# Properties predicted by machine learning (not simulated directly)

C₂₄H₃₀Tb₂O₁₈P₆ [No. 2]; ML-r²SCAN+rVV10 shifted to the HSE06 gap; maximum theoretical PV efficiency for a 0.5-micrometer-thick absorber (direct absorption only) 0 %
Mg₃Nb₁₂Si [No. 47]; ML-r2SCAN meta-GGA; ħω_p,min 2.6 eV
Mn2Ni3Pd15S30 [I4]; ML-r2SCAN meta-GGA; product of resistivity and mean free path 48 ×10⁻¹⁶ Ω m²
Ag₂La₄N₄Sr [No. 130]; ML-r2SCAN meta-GGA; C44 36 GPa